Predictions of a model fitted to DFT for possibly hypothetical materials (not calculations):

## amorphous Al0.55Sr0.22Hf0.17Sc0.06Ox
ML-r²SCAN+rVV10 results
remark: a learned potential made the glass
dens.: 4.65 g/cm3